Estimates, from a fitted model

# ML-estimated high-frequency dielectric constant; ML-estimated band gap [eV]; ML-estimated bulk modulus [gigapascals]
GaCrWO6 | 5.2 2.42 198
Na0.6K0.4Ag2PS4 | 5.3 2.87 43.9
Ca3ZrIN3 | 5.7 2.52 79
NbSiBH2O7 | 3.2 4.49 57
Sr2HN [Fd-3m] | 5.0 1.90 49.2
HoP0.85Te0.15O4 | 3.1 6.27 146
Rb3FeSiO5 | 2.9 3.00 52
palladium bromide PdBr | 7.5 1.26 32.1
strontium yttrium bismuth oxide SrY0.2Bi1.8O4 | 4.9 3.01 47.4
iron indium nitride Fe0.9In0.1N | 13 0.40 168
iron copper scandium sulfide Fe0.77Cu0.23Sc2S4 [Fd-3m] | 7.0 1.37 83
potassium zinc tungsten chloride K4ZnW2Cl14 | 3.2 1.74 17.8
bromine trichloride | 3.9 2.70 7.0
TiMoS3Se | 17 0.57 54
ytterbium thulium cadmium sulfide Yb4Tm2Cd2S11 | 5.8 2.19 69
Cd0.93Ni0.07Te0.98Se0.02 | 7.9 1.37 40.3